Output of a DFT surrogate for materials that may not exist (not calculations).

Formula	Symmetry	System	Theory	Remark	Result
Zn0.0625Cd0.3125Mg0.625S/CdMgS (Cd content 37.5%) heterostructure, pseudomorphic on Ge(110)	-	-	ML-HSE06+SOC	this method failed a lab check	valence band offset (Zn0.0625Cd0.3125Mg0.625S relative to Cd0.375Mg0.625S) -0.01 eV
Al(100) contact to ML MoTe2	-	-	ML-r²SCAN+rVV10	-	unrelaxed work of separation W_sep 0.41 J m⁻²
R-3m BaGeF6(10-10) on Ibam SiSe2(110), fit 2	-	-	ML-r²SCAN+rVV10 with HSE06 band edges	-	valence band offset (BaGeF6 relative to SiSe2) -4.51 eV
HfZr3O8	P1	S_i	an ML model of the study of a defect (r²SCAN, against HSE06's band edges)	further charges may be stable	defect formation energy E_f (E_F at midgap, most favorable chemical potentials) 4.98 eV
ZrTe2 contact to ML α-In2Se3 (octahedral In down)	-	-	ML-r²SCAN+rVV10	-	unrelaxed work of separation W_sep 0.28 J m⁻²
MgMnO(SeO3)	P2_12_12_1	-	ML-r²SCAN+U	-	predicted VBM–CBM gap 3.04 eV
ReZr in contact with amorphous HfO2, with 2 interfacial O atoms per nm²	-	-	ML-r2SCAN meta-GGA	a learned potential made the glass	unrelaxed work of separation 3.73 J m⁻²
P42/mnm IrO2(110) on P-4m2 InGaSb2(001) [zincblende (100)]	-	-	ML-r²SCAN+rVV10	this method failed a lab check	work of interfacial separation 1.89 J m⁻²